Estimated by a model fitted to DFT

Os (0001) bonded to δ-MoN-type MoN (10−11) by surrogate r²SCAN+rVV10 (remark: this method has passed no lab check, and failed one on pairs that react) -> work of interfacial separation per unit area 4.61 J/m2
Fm-3m Cu(100) on R-3m KLuS2(0001) by surrogate r²SCAN+rVV10 (remark: this method failed a lab check: work of separation) -> interface separation energy 0.41 J/m2
Cr (110) on a Hf5Al3N (10-10) substrate by surrogate r²SCAN+rVV10 -> interface separation energy 3.57 J/m2
TiH2 (101) on a Tl (10-11) substrate by surrogate r²SCAN+rVV10 -> interface separation energy 0.94 J/m2
Pm-3n Nb3Pt(111) on Im-3m Li(111) by surrogate r²SCAN+rVV10 -> interface separation energy 2.43 J/m2
Mo3Te4 (10-11) on a NbGe2 (10-11) substrate by surrogate r²SCAN+rVV10 -> interface separation energy 1.17 J/m2
P21/c Pd7Se2(001) on Pnma LaGaO3(100) by surrogate r²SCAN+rVV10 (remark: this method failed a lab check: work of separation) -> interface separation energy 1 J/m2
Pm-3m TiRe(110) on R-3m B6O(01-12) by surrogate r²SCAN+rVV10 (remark: this method failed a lab check: work of separation) -> interface separation energy 4.53 J/m2
TiAl (101) on a LiF (100) substrate by surrogate r²SCAN+rVV10 (remark: this method failed a lab check: work of separation) -> interface separation energy 0.56 J/m2
NbIr3 (100) on a NbSi2 (10-10) substrate by surrogate r²SCAN+rVV10 -> interface separation energy 5.16 J/m2
KLaTe2 (0001) on a PbTe (111) substrate by surrogate r²SCAN+rVV10 -> interface separation energy 0.84 J/m2
Pa-3 CoS2(100) on Cmc21 Rb2Se3(010) by surrogate r²SCAN+rVV10 (remark: this method failed a lab check: work of separation) -> interface separation energy 0.56 J/m2
TiO (20-1) on a Bi3Se4 (0001) substrate by surrogate r²SCAN+rVV10 -> interface separation energy 2.25 J/m2
AuI (001) on a ferroelectric orthorhombic ZrO2 (110) substrate by surrogate r²SCAN+rVV10 -> interface separation energy 0.4 J/m2
P63/mmc K3Bi(0001) on C2/c SrAl4O7(100) by surrogate r²SCAN+rVV10 -> interface separation energy 0.81 J/m2
P63/mmc Ti(0001) on P-62m Pt2Ge(11-21) by surrogate r²SCAN+rVV10 -> interface separation energy 4.96 J/m2